# Learned estimates of DFT results for materials that may not exist (not calculations)

With ML-DFT (r2SCAN), we obtain for a (01-12)-oriented surface of AuPtPd (P-3m1, #164) an E_vac − EF of 5.38 eV. Calculations on the (107) surface of Sr3Au4Ga4 (Immm) with ML-DFT (r2SCAN) yield an E_vac − EF of 3.37 eV. With ML-r2SCAN+rVV10, we obtain for a (103)-oriented surface of Zn3Hf2 (I4/mmm, #139) an E_vac − EF of 4.16 eV. Calculations on a (100)-oriented surface of Sn3NiCa (I4mm, #107) with ML-DFT (r2SCAN) yield an E_vac − EF of 3.98 eV.